Estimates, from a fitted model

For each compound: ML-estimated volume per atom [Å^3]; ML-estimated ΔH_f [eV/atom]; ML-estimated highest optical phonon frequency [cm^-1]; ML-estimated thermal expansion coefficient α [10⁻⁶ K⁻¹]; ML-estimated coefficient of thermal conductivity [W m⁻¹ K⁻¹]
KTbP₄O₁₂ = 13.49 -2.79 1232 15 1.9
HgBr0.97Cl0.03 = 30.2 -0.54 228 64 0.46
Ce₁₁C₁₈S₁₂ = 18.53 -1.06 1261 10 3.4
Zr₂BiO₄ = 15.30 -2.98 689 9 3.0
Na₃GeCuSe₄ = 24.2 -0.85 298 22 0.80
TlSF = 21.8 -1.10 468 26 0.72
NaH8C3OBr2 [P21/c] = 12.31 -0.48 3192 33 1.1
KTeClSeO₆ [#29] = 17.38 -1.20 909 25 1.7
CoSn8S2 = 24.0 -0.26 252 16 8
K₂EuAsWO₈ = 16.27 -2.44 979 12 2.1
Si₃BH₄O₂ = 13.71 -0.78 2581 19 3.9
RbGa₃H₆S₂O₁₄ = 10.20 -1.69 2714 17 2.4
PdTi(AsO₄)₂ = 13.10 -1.74 953 7.1 3.9
CrH6C6Se0.5S1.5N4 = 12.95 0.01 3029 22 2.3
Ho₂SiSSe₄ [#57] = 23.3 -1.55 476 12 1.1
Ca₁₃Ga₆H₈N₁₂ [#176] = 14.23 -0.86 1701 14 3.1
LiH₂IO₅ = 10.17 -0.95 2162 27 1.7
Co0.06Zn0.94Fe2O4 [Fd-3m] = 10.62 -1.75 658 8 7.3
C₁₀H₆CuN₆CsO₈ = 12.33 -0.49 3265 20 2.2
K2SnCd = 37.1 -0.28 171 34 1.1
H4PdC2Cl2 = 13.82 -0.21 3204 27 2.4
BeGa₂H₂ = 12.05 0.03 1661 19 15